These calculated values have been blurred a little, so none is exact.

If approximate r²SCAN is used for P migration by the interstitial mechanism in ZnTe (F-43m, zinc-blende, charge -1) (remark: The final single points moved r2SCAN's barrier by -0.15 eV, so it depends on the k-points, or on which electronic state a run finds), the resulting Em (along [1 0 -1] and possibly other directions) is about 0.38 eV.
This section concerns magnesium interstitial migration in orthorhombic yttrium(III) fluoride (No. 62, q = +2), whose E_mig along [0 1 0] in approximate r²SCAN is about 1.91 eV.
Note on vacancy-assisted diffusion of substitutional sulfur on oxygen sites in magnesium monoxide (q = 0): migration energy (Em) for three-dimensional transport with approximate HSE is 5.2 eV.
The table lists the approximate HSE migration energy (Em) for three-dimensional transport for fluorine interstitial migration in 3C-carborundum (No. 216, q = -1) (remark: At the lowest form or the saddle a carrier is only weakly bound, and spreads over much of the supercell; At the highest saddle the closed shell isn't the lowest electronic state) as about 2.92 eV.
Turning to vacancy-assisted diffusion of substitutional zinc on tantalum sites in bcc elemental tantalum (No. 229), the approximate r²SCAN migration energy (Em) for three-dimensional transport amounts to about 1.1 eV.
The approximate r²SCAN functional places the migration energy (Em) for three-dimensional transport for vacancy-assisted diffusion of substitutional iron on gallium sites in gallium monoarsenide (q = -3, unpaired electrons: 5) at 1.70 eV.
Q: What is the approximate HSE E_mig along [1 0 0] for silicon interstitial migration in ordered ferroelectric Hf0.5Zr0.5O2 (No. 7, q = +4)? A: 2.45 eV.
Next is lanthanum interstitial migration in rhombohedral yttrium oxide fluoride (No. 166, q = +3) (remark: In r2SCAN the search met a form with two or more host atoms on other elements' sites, 3.7 eV under the path's top), where approximate HSE puts the migration energy barrier Em parallel to the (0 0 1) plane at 4.18 eV.
With the approximate HSE functional, the migration energy barrier Em parallel to the (0 0 1) plane for silver interstitial migration in corundum aluminum(III) oxide (No. 167, q = +1) works out to about 1.39 eV.
[approximate HSE] The migration energy (Em) for three-dimensional transport for vacancy-assisted diffusion of substitutional indium on yttrium sites in bixbyite yttrium sesquioxide (No. 206, q = -3) is about 2.99 eV.
The value we adopt for the approximate r²SCAN migration energy (Em) for three-dimensional transport of lanthanum interstitial migration in zinc monoselenide (q = +3) is 0.2 eV.
The short answer is that the approximate r²SCAN migration energy (Em) for three-dimensional transport for vacancy-assisted diffusion of substitutional gallium on boron sites in zinc blende boron nitride (No. 216, q = -3) is 3.0 eV.
